Surrogate-model predictions

## anatase TiO2 (I41/amd), Ge on Ti's site next to Mg on Ti's site
ML-predicted HSE results
E_b (Fermi level at the host's own trapped hole's level, positive = bound): 0.25 eV

## InGaZnO4 (P2/m), zirconium on the gallium site adjacent to beryllium on the zinc site, an ordered alloy
ML-predicted HSE results
remark: shallow levels aren't counted
(2+/1+) level relative to the valence band maximum: 0.01 eV

## BN (F-43m), copper in an interstitial position adjacent to sulfur on the nitrogen site
surrogate HSE results
E_b (neutral pair from neutral constituents, positive = bound): 2.29 eV

## 2H-WS2 (P63/mmc), titanium on the tungsten site adjacent to gallium on the sulfur site
ML-estimated HSE results
E_b (Fermi energy at mid-gap, positive = bound): 0.72 eV

## 4H-SiC, diffusion of carbon-site niobium via carbon vacancies, q=-1
estimated HSE results
migration barrier: 4.76 eV

## β-Si3N4, antimony on the silicon site adjacent to carbon on the silicon site
surrogate HSE results
E_b (neutral pair from neutral constituents, positive = bound): 1.4 eV

## α-Al2O3 (R-3c), C on O's site next to interstitial N
ML-HSE results
remark: shallow levels aren't counted
(0/1−) level's depth below the conduction band minimum: 3.53 eV

## monoclinic HfO2, sulfur on the oxygen site adjacent to phosphorus on the hafnium site
estimated HSE results
remark: shallow levels aren't counted
(3+/1+) level's depth below the conduction band minimum: 3.86 eV

## zinc-blende SiGe (F-43m), Bi on Si's site next to P on Si's site, an ordered alloy
estimated HSE results
E_b (neutral pair from neutral constituents, positive = bound): 0.51 eV

## m-ZrO2, sodium on the zirconium site adjacent to nitrogen on the oxygen site
surrogate HSE results
E_b ((N(O)-Na(Zr))[3+] formed from N(O)[4+] + Na(Zr)[1−], positive = bound): 2.78 eV

## bixbyite Y2O3, diffusion of yttrium-site niobium via yttrium vacancies, q=-1
ML-HSE results
migration barrier: 3.37 eV

## zincblende InP, migration of the gold interstitial, q=-1
ML-predicted r²SCAN results
migration barrier: 0.75 eV

## wurtzite AlN (P63mc), Mg on Al's site next to Sn on Al's site
ML-estimated HSE results
E_b (neutral pair from neutral constituents, positive = bound): 4.58 eV

## bixbyite In2O3 (Ia-3), B on In's site next to Be on In's site
estimated HSE results
remark: shallow levels aren't counted
(2+/1+) level relative to the valence band maximum: 0.58 eV

## diamond cubic Si (Fd-3m), Ag on Si's site next to Al on Si's site
estimated HSE results
remark: shallow levels aren't counted
(1+/0) level relative to the valence band maximum: 0.11 eV

## rhombohedral LaAlO3 (R-3c), F on O's site next to Mo on La's site
estimated HSE results
E_b ((F(O)-Mo(La))[3+] formed from F(O)[1+] + Mo(La)[2+], positive = bound): -0.09 eV

## hexagonal GaN, fluorine on the nitrogen site adjacent to arsenic on the nitrogen site
surrogate HSE results
remark: shallow levels aren't counted
(2+/0) level relative to the valence band maximum: 2.37 eV

## rocksalt MgO, tin on the magnesium site adjacent to phosphorus on the magnesium site
ML-predicted HSE results
remark: shallow levels aren't counted
(1−/2−) level relative to the valence band maximum: 6.29 eV

## monoclinic Ga2O3, gallium vacancy adjacent to tungsten on the gallium site
estimated HSE results
remark: shallow levels aren't counted
(1+/0) level relative to the valence band maximum: 1.28 eV

## HfZrO4 (Pc), copper on the hafnium site adjacent to calcium on the zirconium site, an ordered alloy
surrogate HSE results
remark: shallow levels aren't counted
(0/1−) level relative to the valence band maximum: 0.9 eV

## α-quartz SiO2, migration of the bismuth interstitial, q=+3
ML-predicted r²SCAN results
migration barrier: 0.71 eV

## cubic Sc2O3, oxygen vacancy adjacent to chlorine on the oxygen site
ML-HSE results
E_b ((Cl(O)-V(O))[1+] formed from Cl(O)[1+] + V(O)[0], positive = bound): 0.26 eV

## diamond-cubic C, migration of the chromium interstitial, q=+1
surrogate r²SCAN results
migration barrier: 2.16 eV

## CuAu-type InGaAs2, silicon on the arsenic site adjacent to lithium on the gallium site, an ordered alloy
estimated HSE results
E_b (Fermi energy at the valence band edge, positive = bound): 0.7 eV